Compound; Symmetry; System; Theory; Remark; Result
Mg0.6875Cd0.3125S/CdS on a (001) GaAs substrate; -; -; ML-HSE06 + spin-orbit coupling; this method failed a lab check; conduction band step from Cd0.3125Mg0.6875S to CdS -0.90 eV
Gd3GaS6; Cmc21; (110) surface; ML-r²SCAN; -; ionization energy 5.59 eV
Ta4Co5As5; #82; Si_As; ML-r²SCAN with HSE06 band edges; further charges may be stable; (0/-) acceptor level above the valence band 0.98 eV
amorphous TiSiON (24.3 at.% Ti, 13.1 at.% Si, 38.2 at.% O and 24.4 at.% N); -; -; ML-r²SCAN+rVV10; a learned potential made the glass; density (d) 3.59 g/cc
hexagonal WN(0001) contact to anti-K2NiF4-type Ca4P2O(001); -; -; ML-r²SCAN+rVV10 with HSE06 band edges; this method failed a lab check; ΦBn 0.21 eV
La2Sn(OH)6·2H2O; #14; (010) slab; ML-r²SCAN+rVV10; -; ionization energy 5.43 eV
Ba7Gd6AgTe12; #2; -; ML-r²SCAN; -; G 22.0 GPa
Pd(111) on LiCl(110) (rock salt structure); -; -; ML-r²SCAN+rVV10 with HSE06 band edges; -; ΦBn 4.32 eV
CdCo2(P2O7)2; #2; V_O[0], O-rich growth conditions; ML-r²SCAN+U; -; formation enthalpy 2.33 eV
amorphous Ge41In31Hf17S11 oxide; -; -; ML-r²SCAN+rVV10; a learned potential made the glass; Young's modulus E 84 GPa
In0.0625Ga0.9375As/In0.75Ga0.25P on GaAs(001); -; -; ML-HSE06 + spin-orbit coupling; this method failed a lab check; valence band step from In0.75Ga0.25P to In0.0625Ga0.9375As 0.40 eV
crystalline Tc3Ru in contact with HfSiO4; -; -; ML-r²SCAN; a learned potential made the glass; W_sep (unrelaxed) 1.31 J/m²